Mo(110) on CeO2(111) (fluorite structure) / ML-r2SCAN+rVV10 with HSE06 band edges / n-type SBH: 0.69 eV
HfSi2(101) (C49 structure) covered by Os(0001) / ML-r2SCAN+rVV10 (remark: this method failed a lab check) / work of separation (WoS): 4.28 J/m2
crystalline MoRe on an a-ZrO2 substrate / ML-r2SCAN (remark: a learned potential made the glass) / unrelaxed Wad: 2.89 J/m2
La solute in Co at 400 K / ML-r2SCAN / segregation free energy at grain boundaries (ΔF_seg): -1.97 eV
(11-1)-oriented Al13Rh4 surface [C2/m] / ML-r2SCAN / E_vac − EF: 4.22 eV
Au3GdO7Sr2 [Pmmm] / ML-r2SCAN+U / modulus of rigidity: 41.2 GPa
CuScS2 [P3m1], Ge on S's site, in the growth that favours it most / ML-r2SCAN with HSE06 band edges (remark: further charges may be stable) / E_form (EF at midgap): 2.58 eV
Mg2O3Sr [P-3m1] / ML-HSE06 with spin-orbit coupling where it matters, over all directions / electron effective mass: 0.44 m₀
Ge2I6Si [R-3] / ML-r2SCAN+rVV10 / mh: 1.33 m₀
PbSe glass (atomic ratio Pb:Se = 15:85) / ML-r2SCAN with HSE06's shift (remark: a learned potential made the glass; this method failed a lab check) / predicted E_Tauc: 1.15 eV
TiSiNH glass (atomic ratio Ti:Si:N:H = 42:29:15:14, 2.488 g/cc) / ML-r2SCAN+rVV10 (remark: a learned potential made the glass) / Young's modulus (Y): 168 GPa
(101)-oriented Al2Pd2Sr surface [P4/nmm] / ML-r2SCAN / E_vac − EF: 2.77 eV
Al35.2Zn2.4Ti2.4O60 glass / ML-r2SCAN (remark: a learned potential made the glass) / predicted bandgap energy with band tails included: 3.28 eV
Au3Os [R-3] / ML-r2SCAN / modulus of rigidity: 35.0 GPa
BiPO4(10-10)/BiOI(001) junction / ML-r2SCAN+rVV10 with HSE06 band edges / valence band discontinuity ΔEv (positive if higher in BiPO4): -1.83 eV
(100)-oriented CoInLa2Y surface [P4/mmm] / ML-r2SCAN / E_vac − EF: 2.85 eV
Si29.2P2.3La1.7O66.8 glass / ML-r2SCAN+rVV10 (remark: a learned potential made the glass) / Young's modulus (Y): 64 GPa
Ru(10-11)/monolayer WS2 junction / ML-r2SCAN+rVV10 / work per unit area to rigidly separate the interface: 1.58 J/m2
α-W(100)/Bi2SiO5(100) stack / ML-r2SCAN+rVV10 with HSE06 band edges (remark: this method failed a lab check) / n-type SBH: 1.24 eV
TiN(100)/Y3TaO7(110) stack / ML-r2SCAN+rVV10 with HSE06 band edges (remark: this method failed a lab check) / n-type SBH: 0.92 eV
LaSe2U [R-3m] / ML-r2SCAN / modulus of rigidity: 33.7 GPa
ZnSiN2(100)/CaF2(111) junction / ML-r2SCAN+rVV10 with HSE06 band edges / valence band discontinuity ΔEv (positive if higher in ZnSiN2): 3.92 eV
SnSiTeSe glass (atomic ratio Sn:Si:Te:Se = 14:28:7:51) / ML-r2SCAN+rVV10 (remark: a learned potential made the glass) / Young's modulus (Y): 19.2 GPa
(111)-oriented Al2CCr4 surface [Pbam] / ML-r2SCAN / surface energy σ: 2.22 J/m2